Read every value below as a machine-learned estimate of what the stated method would give, not as a calculation or measurement. Some random noise has been added.

The bulk-to-interface transfer energy (dopant energy at the best interface site minus that in the semiconductor) that ML-predicted r2SCAN assigns to the Gd/Si(001) interface with Li at an interstitial site (remark: an idealized interface) is -0.6 eV.
Checked the ML-predicted HSE06 neutral-state binding energy for a complex of interstitial Cr and the P_S substitutional defect at nearest-neighbour separation in WS2 (P63/mmc) and got 1.8 eV.
For the Mn interstitial at the amorphous TiO2/Si(001) interface (remark: an idealized interface; a learned potential made the glass), ML-predicted r2SCAN gives the interfacial segregation energy as 0.2 eV.
Within ML-predicted r2SCAN, the segregation energy for an interstitial N atom at the plane of contact between LaGa2 and Si(110) (remark: an idealized interface) comes to -2.5 eV.
For a cluster of three Ga substituted next to a vacancy in Ge (Fd-3m) (remark: all defects neutral), the overall binding energy expected from ML-predicted HSE06 is 1.7 eV.
In the ML-predicted HSE06 description of substitutional Nb on the Ge site and Te occupying one Ge site side by side in germanium, the association energy (energy released on pairing, with all species neutral) is 1.6 eV.
Method: ML-predicted r2SCAN; property: separation energy per unit area (after relaxation, impurity kept on the side that minimizes the energy); structure: an overlayer of TiN(001) on WSi2(001) (molybdenum disilicide structure) with 9.7 atoms/nm² of O at the buried interface (remark: not checked against measurements); value: 1.42 J/m2.
Within the ML-predicted HSE06 approximation, the pairwise binding energy for the first-neighbour pair formed by a single Fe atom replacing Ge and interstitial Nb in SiGe, ordered as zinc blende (the real alloy is random) (remark: all defects neutral) takes the value about 2.29 eV.
In this work, the defect-defect binding energy for bixbyite Sc2O3 with vanadium at a site normally held by Sc sitting right next to the O monovacancy (remark: all defects neutral) at the ML-predicted HSE06 level is 0.4 eV.
For an extra N atom between lattice sites held at a vacant site bordered by two N in substitutional positions in silicon, the trap binding energy (last interstitial only, all species neutral, positive if trapped) at the ML-predicted HSE06 level of theory is 2.9 eV.
According to ML-predicted HSE06, the defect binding energy (pair and separate parts all uncharged, positive means bound) for Mn occupying one W site and substitutional Cu on the W site in adjacent positions in the bulk 2H-WS2 lattice equals 0.55 eV.
